{"formula": "Al3PtY2", "sg": "No. 194", "xc": "ML-DFT-r2SCAN", "TD [K]": 396}
{"formula": "AlIn3La5", "sg": "No. 14", "xc": "ML-DFT-r2SCAN", "TD [K]": 194}
{"formula": "Ge2NSc2Zr2", "sg": "No. 139", "xc": "ML-DFT-r2SCAN", "TD [K]": 442}
{"formula": "Ba7CaAlIn2", "sg": "Ama2", "xc": "ML-DFT-r2SCAN", "TD [K]": 134}
{"formula": "Ag4Be2Zn3", "sg": "No. 2", "xc": "ML-DFT-r2SCAN", "TD [K]": 296}
{"formula": "Te6VZr2", "sg": "No. 12", "xc": "ML-r²SCAN+rVV10", "TD [K]": 168}
{"formula": "Nb2NiSb", "sg": "P21/m", "xc": "ML-DFT-r2SCAN", "TD [K]": 360}
{"formula": "AgAsSr", "sg": "No. 62", "xc": "ML-DFT-r2SCAN", "TD [K]": 266}